Estimates, from a fitted model

# ML-estimated Debye temperature [K]; ML-estimated formation energy [eV/atom]; ML-estimated average volume per atom [Å³/atom]
As2Mo5Si = 434 -0.31 15.0
Zr4Rh1.9Bi0.1O (Fd-3m) = 220 -1.36 17.1
Nb0.92W0.08ReSi = 345 -0.53 14.8
BAsPt = 335 -0.15 13.7
GaBMo = 556 -0.36 11.9
ScPAl = 498 -1.08 17.7
Be0.02Hg0.98Se = 146 -0.22 28
Gd31P20 = 254 -1.44 25